Estimated by a model fitted to DFT

| compound | method | remark | work of separation [J/m²] |
|---|---|---|---|
| Ce (001)/ZrC (001) (rock salt structure) stack | surrogate r2SCAN+rVV10 | this method has passed no lab check, and failed one on pairs that react | 2.31 |
| P63/m Nb3Te4(10-10) on I41md NbP(001) | surrogate r2SCAN+rVV10 | - | 2.49 |
| Nb2Se (100)/Hf2Ge (112) | surrogate r2SCAN+rVV10 | - | 2.45 |
| TiH2 (101)/Ta2N (0001) | surrogate r2SCAN+rVV10 | - | 4.37 |